Properties predicted by machine learning for materials that may not exist.

When amorphous Si–Ta–P–O (13.1 at.% Si, 11.6 at.% Ta, 5.8 at.% P and 69.6 at.% O) is calculated with ML-r²SCAN with HSE06's shift (remark: a learned potential made the glass; this method failed a lab check), the estimated Tauc bandgap Eg is 5.06 eV.
When amorphous SiTeSe (atomic ratio Si:Te:Se = 33:36:31) is calculated with ML-r²SCAN with HSE06's shift (remark: a learned potential made the glass; this method failed a lab check), the estimated Tauc bandgap Eg is 1.58 eV.
When amorphous Hf–Zr–Al–La–O (16.6 at.% Hf, 10.4 at.% Zr, 4.2 at.% Al, 3.5 at.% La and 65.4 at.% O) is calculated with ML-r²SCAN with HSE06's shift (remark: a learned potential made the glass; this method failed a lab check), the estimated Tauc bandgap Eg is 5.35 eV.
When amorphous Si63Al22B8Ti7 oxide is calculated with ML-r²SCAN with HSE06's shift (remark: a learned potential made the glass; this method failed a lab check), the estimated Tauc bandgap Eg is 4.70 eV.
When amorphous Ti52B30Na18 oxide is calculated with ML-r²SCAN with HSE06's shift (remark: a learned potential made the glass; this method failed a lab check), the estimated Tauc bandgap Eg is 4.24 eV.
We ran ML-r²SCAN with HSE06's shift on amorphous GeSbTeS (atomic ratio Ge:Sb:Te:S = 17:16:37:30) (remark: a learned potential made the glass; this method failed a lab check) and found that its estimated Tauc bandgap Eg is 0.96 eV.
When amorphous Si–P–O–N (34.6 at.% Si, 1.8 at.% P, 43.2 at.% O and 20.3 at.% N) is calculated with ML-r²SCAN with HSE06's shift (remark: a learned potential made the glass; this method failed a lab check), the estimated Tauc bandgap Eg is 5.46 eV.
When amorphous Si47Y29Al24 oxide is calculated with ML-r²SCAN with HSE06's shift (remark: a learned potential made the glass; this method failed a lab check), the estimated Tauc bandgap Eg is 6.41 eV.
When amorphous Al–Hf–Y–O (30.5 at.% Al, 4.7 at.% Hf, 3.9 at.% Y and 60.9 at.% O) is calculated with ML-r²SCAN with HSE06's shift (remark: a learned potential made the glass; this method failed a lab check), the estimated Tauc bandgap Eg is 5.92 eV.
When amorphous Ge65Si18Bi17 oxide is calculated with ML-r²SCAN with HSE06's shift (remark: a learned potential made the glass; this method failed a lab check), the estimated Tauc bandgap Eg is 4.80 eV.
When amorphous Ta–Ba–O (22.1 at.% Ta, 11.4 at.% Ba and 66.6 at.% O) is calculated with ML-r²SCAN with HSE06's shift (remark: a learned potential made the glass; this method failed a lab check), the estimated Tauc bandgap Eg is 5.04 eV.
We ran ML-r²SCAN with HSE06's shift on amorphous Ag32Se32S36 (remark: a learned potential made the glass; this method failed a lab check) and found that its estimated Tauc bandgap Eg is 0.80 eV.
When amorphous Ga–Si–W–Zn–O (10.1 at.% Ga, 9.8 at.% Si, 8.8 at.% W, 5.1 at.% Zn and 66.2 at.% O) is calculated with ML-r²SCAN with HSE06's shift (remark: a learned potential made the glass; this method failed a lab check), the estimated Tauc bandgap Eg is 4.47 eV.
When amorphous Zr–La–O (27.3 at.% Zr, 7.3 at.% La and 65.5 at.% O) is calculated with ML-r²SCAN with HSE06's shift (remark: a learned potential made the glass; this method failed a lab check), the estimated Tauc bandgap Eg is 5.17 eV.
We ran ML-r²SCAN with HSE06's shift on amorphous Fe40Si33Hf27 oxide (remark: a learned potential made the glass; this method failed a lab check) and found that its estimated Tauc bandgap Eg is 4.48 eV.
We ran ML-r²SCAN with HSE06's shift on amorphous Si61Al24Zr15 oxynitride with 22% N (remark: a learned potential made the glass; this method failed a lab check) and found that its estimated Tauc bandgap Eg is 4.40 eV.
When amorphous Ge–Al–O (23.3 at.% Ge, 12 at.% Al and 64.7 at.% O) is calculated with ML-r²SCAN with HSE06's shift (remark: a learned potential made the glass; this method failed a lab check), the estimated Tauc bandgap Eg is 4.52 eV.
When amorphous La–Zr–Si–O–N (25.4 at.% La, 14.4 at.% Zr, 2.5 at.% Si, 28.8 at.% O and 28.8 at.% N) is calculated with ML-r²SCAN with HSE06's shift (remark: a learned potential made the glass; this method failed a lab check), the estimated Tauc bandgap Eg is 2.97 eV.
We ran ML-r²SCAN with HSE06's shift on amorphous Pb–Hf–In–O (25.3 at.% Pb, 10.7 at.% Hf, 6.9 at.% In and 57.1 at.% O) (remark: a learned potential made the glass; this method failed a lab check) and found that its estimated Tauc bandgap Eg is 2.84 eV.
We ran ML-r²SCAN with HSE06's shift on amorphous Hf–Sc–O–N (34.7 at.% Hf, 8.1 at.% Sc, 8.6 at.% O and 48.6 at.% N) (remark: a learned potential made the glass; this method failed a lab check) and found that its estimated Tauc bandgap Eg is 2.81 eV.
When amorphous LuSiAsTe (atomic ratio Lu:Si:As:Te = 33:13:23:31) is calculated with ML-r²SCAN with HSE06's shift (remark: a learned potential made the glass; this method failed a lab check), the estimated Tauc bandgap Eg is 1.63 eV.
We ran ML-r²SCAN with HSE06's shift on amorphous Si48Ta40Al12 oxide (remark: a learned potential made the glass; this method failed a lab check) and found that its estimated Tauc bandgap Eg is 5.08 eV.
When amorphous Nb–Ba–O (23.2 at.% Nb, 9.5 at.% Ba and 67.4 at.% O) is calculated with ML-r²SCAN with HSE06's shift (remark: a learned potential made the glass; this method failed a lab check), the estimated Tauc bandgap Eg is 4.48 eV.
When amorphous Si–Al–O–N (34.5 at.% Si, 3.8 at.% Al, 35.1 at.% O and 26.5 at.% N) is calculated with ML-r²SCAN with HSE06's shift (remark: a learned potential made the glass; this method failed a lab check), the estimated Tauc bandgap Eg is 5.33 eV.